Output of a DFT surrogate (not first-principles results)

Calculations on Ba5Al14Ga10Ni30 (Cmcm) with ML-DFT-r2SCAN yield a predicted band gap of 0.00 eV.
Calculations on In0.25Al0.375Ga0.375Sb/AlAs (substrate: InP(001)) with ML-HSE06 + SOC (remark: this method failed a lab check) yield a hole barrier from In0.25Al0.375Ga0.375Sb into AlAs of 1.23 eV.
With an ML model of a learned potential, we obtain for amorphous silicon aluminum titanium oxynitride (Al/(Si+Al+Ti) = 0.41, Ti/(Si+Al+Ti) = 0.16, N/(N+O) = 0.05) a density of 2.67 g/cm^3.
Calculations on ZrY2LiON3 (No. 160) with ML-r²SCAN+rVV10 yield a predicted band gap of 1.75 eV.